* a-Ta<sub>0.65</sub>Ti<sub>0.23</sub>Ge<sub>0.12</sub>O<sub>2.325</sub>: ML-r²SCAN+rVV10 (remark: a learned potential made the glass) density 6.47 g/cm^3
* Co<sub>0.6</sub>Ti<sub>0.09</sub>Al<sub>0.08</sub>B<sub>0.23</sub> amorphous alloy: ML-r²SCAN (remark: a learned potential made the glass) density 7.26 g/cm^3
* a-In<sub>0.61</sub>W<sub>0.19</sub>Zn<sub>0.12</sub>Sn<sub>0.08</sub>O<sub>1.765</sub>: ML-r²SCAN+rVV10 (remark: a learned potential made the glass) density 6.85 g/cm^3
* a-Ga<sub>0.08</sub>Ge<sub>0.46</sub>Te<sub>0.46</sub>: ML-r²SCAN+rVV10 (remark: a learned potential made the glass) density 5.45 g/cm^3
* a-Zn<sub>0.93</sub>Si<sub>0.07</sub>O<sub>1.07</sub>: ML-r²SCAN+rVV10 (remark: a learned potential made the glass) density 5.24 g/cm^3
* a-Y<sub>0.31</sub>Hf<sub>0.29</sub>Te<sub>0.24</sub>Zr<sub>0.16</sub>O<sub>1.845</sub>: ML-r²SCAN+rVV10 (remark: a learned potential made the glass) density 6.47 g/cm^3
* amorphous Sb44Ag23Se33: ML-r²SCAN+rVV10 (remark: a learned potential made the glass) density 6.48 g/cm^3
* Fe<sub>0.54</sub>Co<sub>0.16</sub>Si<sub>0.14</sub>B<sub>0.16</sub> amorphous alloy: ML-r²SCAN (remark: a learned potential made the glass) density 7.09 g/cm^3